| compound | symmetry | theory | predicted energy band gap [eV] |
|---|---|---|---|
| GaGeSe | R-3m | ML-GW (G₀W₀@r2SCAN) | 1.21 |
| CoNi4O8 | R-3m | ML-GW (G₀W₀@r2SCAN) | 0.58 |
| Al₂In₂KSb₃Te₂ | P-4m2 | ML-HSE06 | 1.25 |
| TiTe₄PbSe₂O₁₄ | P4nc | ML-DD-r2SCANH with spin-orbit coupling | 3.78 |
| Fe₂TlNaBr₈ | C2/m | ML-HSE06 | 2.84 |
| Al₅Ag₅Y₂ | Pmmm | ML-HSE06 | 0.00 |
| AlKSe₂ | R-3m | ML-HSE06 | 2.72 |
| PaCsO₃ | Pm-3m | ML-HSE06 | 4.74 |
| OP₈ | P-1 | ML-GW (G₀W₀@r2SCAN) | 2.21 |
| BiAg₂CaBaSbTe₆ | P2₁/m | ML-HSE06 | 1.06 |
| Ag₄CrV₂CaF₁₇ | Cc | ML-HSE06 | 2.43 |
| CaAl2As2O7 | R32 | ML-HSE06 | 5.59 |
| CaZnTe2W2O14 | Cmc21 | ML-HSE06 | 3.51 |
| Cu₇HfSe₃O₂₀C | P1 | ML-HSE06 | 3.14 |
| PbUNa₂O₆ | R3 | ML-HSE06 | 3.02 |
| TiSn5O12 | Cmmm | ML-GW (G₀W₀@r2SCAN) | 3.98 |
| Al₂Ag₃F₉ | Pnnm | ML-HSE06 | 4.15 |
| AgSb₂Pb₄SeS₃ | I-42d | ML-G0W0 with spin-orbit coupling | 0.39 |
| GeSi₂ | P-3m1 | ML-HSE06 | 0.86 |
| SnSi4C5 | I-4 | ML-HSE06 | 2.52 |
| alpha-CuN₂O₆ | - | ML-HSE06 | 3.91 |
| Nb₂Sn₃O₈ | I4₁/a | ML-HSE06 | 2.57 |
| Bi₂Gd₉S₃O₃F₂₁ | Pc | ML-HSE06 | 3.67 |
| Ga₂₄PtB₇N₃₂ | P1 | ML-HSE06 | 1.65 |